Predictions of a model fitted to DFT for materials that may not exist (not calculations).

[ML-r2SCAN+rVV10 with HSE06 band edges] F-43m AlSb(111)B on Pbam PbZrO3(001): hole barrier from the film into the substrate = 2.43 eV
[an ML model of a dielectric-dependent hybrid + spin-orbit coupling] interface of CaxPb1−xZrO3 (x = 0.5) with LaAlxSc1−xO3 (x = 0.25), pseudomorphic on SrZr0.75Sn0.25O3(001) (remark: this method failed a lab check): electron barrier from the first layer into the second layer = 0.87 eV
[ML-r2SCAN+rVV10] NiAl(110) on top of BaO-terminated cubic perovskite-structured BaSnO3(001) (remark: this method failed a lab check): ideal work of separation (W_sep) = 0.87 J m-2
[ML-r2SCAN+rVV10] Rh(111) on top of orthorhombic perovskite-structured LaScO3(001) (remark: this method failed a lab check): ideal work of separation (W_sep) = 1.67 J m-2
[ML-r2SCAN meta-GGA] I solute in Ir at 650 K: free energy change per solute atom on segregation from the bulk to grain boundaries = -1.79 eV
[ML-r2SCAN meta-GGA] Zr3Ni12Ga (space group P4/mmm): bare plasma frequency ω_pl = 2.21 eV
[ML-HSE06 hybrid DFT] HCo3Se8 (space group C2/m, no. 12): predicted bandgap = 0.00 eV
[ML-r2SCAN meta-GGA] La7GaAg14SbPt16 (space group I4/mmm, no. 139): B_0 = 121 GPa
[ML-HSE06 + spin-orbit coupling] interface of Si0.71875Ge0.1875Sn0.09375 with AlAs1−xSbx (x = 0.9375), pseudomorphic on Si0.25Ge0.75(001) (remark: this method failed a lab check): electron barrier from the first layer into the second layer = 0.12 eV
[ML-r2SCAN meta-GGA] K2GeSi3O9 (space group P-1, no. 2) (remark: without LO-TO splitting): highest phonon wavenumber at q = 0 (without LO–TO splitting) = 1146 cm⁻¹
[ML-r2SCAN+rVV10] CsNaLi2S2 (space group P4mm): hole effective mass = 1.46 mₑ
[ML-r2SCAN+rVV10] K2Ge(NH2)6 (space group P-3, no. 147): CBM effective mass = 0.48 mₑ
[ML-r2SCAN meta-GGA] Sc2ThGe2Te (space group Amm2, no. 38): heat of formation = -1.04 eV atom⁻¹
[ML-r2SCAN meta-GGA] Cs2KCrH6 (space group Fm-3m): predicted bandgap = 3.26 eV
[ML-r2SCAN+rVV10] amorphous Sb31Al21Se48 (remark: a learned potential made the glass): Young's modulus = 30.3 GPa
[ML-r2SCAN meta-GGA] RuCd2Sn (space group P42/mnm, no. 136), (212) face: surface formation energy = 1.03 J m-2
[ML-r2SCAN+rVV10 with HSE06 band edges] film of ThIr5(0001) on B6P(0001) (remark: this method failed a lab check): barrier height Φ_Bn = 1.42 eV
[ML-HSE06 + spin-orbit coupling] MgS0.75Te0.25/In0.5Ga0.5P0.625Sb0.375 on GaAs(001) (remark: this method failed a lab check): hole barrier from the first layer into the second layer = -1.55 eV
[ML-r2SCAN+rVV10] Lu3CdIn5O13 (space group Pnma, no. 62), (001) face: ionization energy = 6.13 eV
[ML-r2SCAN+rVV10] Sr3P2O8(01-12)/SnO(001) stack (remark: this method failed a lab check): separation work = 0.29 J m-2
[ML-r2SCAN+rVV10] Pm-3m TmMg(100) on I4/mmm SnF4(001) (remark: this method failed a lab check): separation work = 5.31 J m-2
[ML-r2SCAN meta-GGA] Au3B2 (space group R-3c, no. 167), (01-12) face: workfunction = 5.09 eV
[ML-HSE06 hybrid DFT] RbAlF4 (space group Cmcm), (010) surface, from the bulk band edges: ionization energy = 7.99 eV
[ML-r2SCAN meta-GGA] BaInF5 (space group Pmc21, no. 26): hole effective mass = 11.8 mₑ
[ML-r2SCAN meta-GGA] AlSiNi15Ge3 (space group Pmm2, no. 25): heat of formation = -0.29 eV atom⁻¹
[ML-r2SCAN meta-GGA] Ba3NbCoB2Rh7 (space group Cm, no. 8): predicted bandgap = 0.00 eV
[ML-r2SCAN meta-GGA] BaSrZn2 (space group P4/mmm, no. 123): bare plasma frequency ω_pl = 4.41 eV
[ML-r2SCAN+rVV10] amorphous gallium-arsenic-selenium (27 at.% Ga, 26 at.% As and 47 at.% Se) (remark: a learned potential made the glass): E_form = -0.36 eV atom⁻¹
[ML-r2SCAN+rVV10 with HSE06 band edges] ML PbI2/Ru(10-11) (remark: this method failed a lab check): barrier height Φ_Bn = 0.38 eV
[ML-r2SCAN meta-GGA] Ti4RhPd3 (space group P4/mmm): predicted bandgap = 0.00 eV
[ML-r2SCAN meta-GGA] Ca7Sc2Ag21P19 (space group Fd-3m): predicted bandgap = 0.00 eV
[ML-r2SCAN+rVV10 with HSE06 band edges] film of Cu2SnTe3(010) on cubic PbTiO3(100) (remark: this method failed a lab check): barrier height Φ_Bn = 0.95 eV